Rough figures, taken from calculations and perturbed at random.

The approximate r2SCAN meta-GGA prediction for the vacancy formation energy of diffusion of the Re_Pt-V_Pt complex in fcc Pt is about 1.05 eV.
As for the ZrSiO4(110) [I4_1/amd]/Ca2Ge(100) [Pnma] interface, the work of separation with approximate r2SCAN+rVV10 comes out at 1.20 J/m².
For the vacancy formation energy for Ge migration by the vacancy mechanism in Ta (Im-3m, bcc, on Ta's site, paired with a vacancy of Ta), the approximate r2SCAN meta-GGA value is 2.65 eV.
According to approximate r2SCAN meta-GGA, the segregation energy (from the interior of In0.5Al0.5P) for the N-on-P substitutional defect at the interface of In0.5Al0.5P on (001)-oriented In0.5Ga0.5P (0.78×10¹⁴ per cm²) equals -0.02 eV.
What does approximate r2SCAN meta-GGA give for the segregation energy (from the interior of Al0.25Ga0.75N) of Ge in place of Al or Ga at the interface of Al0.25Ga0.75N on GaN(0001) (2.85×10¹⁴ per cm²)? 0.04 eV.
Approximate HSE06 hybrid DFT puts the binding energy (positive if they attract) (between neutral defects) for Al on Si's site next to interstitial K in α-quartz SiO2 (P3221) at 7.70 eV.
For reference, the approximate HSE06 hybrid DFT binding energy (positive if they attract) (between neutral defects) for a Ge_Al-Si_Al pair in wurtzite AlN (P6_3mc, hexagonal) is 2.4 eV.
This section concerns a V_In-V_P pair in zinc-blende InP, whose transition level above valence band (+1/0) in approximate HSE06 hybrid DFT is about 0.35 eV.
The binding energy (positive if they attract) (between neutral defects) that approximate HSE06 hybrid DFT assigns to a Zn_Cu-V_Cu pair in cuprite (Cu2O) (remark: the host may rearrange around v_Cu(0)) is 2.1 eV.
Result for Ge/In0.25Al0.75As0.375P0.625 on Ge(110), approximate HSE06 + spin-orbit coupling level, hole barrier from the first layer into the second: about 1.2 eV.
The migration barrier (in all three dimensions) that approximate r2SCAN meta-GGA assigns to Cl interstitial migration in zinc-blende BAs (-1 charge state) is 1.5 eV.
Approximate HSE06 + spin-orbit coupling shift of the electron barrier for As for Ge in plane 4 (site 3, with 2 Ge and 2 Si as neighbours) at a contact of amorphous Ti0.50(Si,Ge)0.50 on Si0.5Ge0.5, sample 22: about -0.7 eV.
